Predictions of a model fitted to DFT for possibly hypothetical materials.

Compound & Symmetry & Functional & Result \\
\hline
rhombohedral Y$_3$O$_3$(PO$_4$) & #160 & ML-r2SCAN meta-GGA & hole effective mass 3.5 m_0 \\
tetragonal Na$_3$Cu$_2$Al$_5$S$_{10}$ & #122 & ML-r2SCAN, averaged at 300 K, over all directions & average effective mass of holes 6.2 m_0 \\
Tl2Ge3Cl8 & C2/m & ML-r2SCAN+rVV10 & hole effective mass 2.08 m_0 \\
cubic V$_2$In$_2$Cu$_2$TeO$_{12}$ & #206 & ML-r2SCAN meta-GGA & hole effective mass 7.7 m_0 \\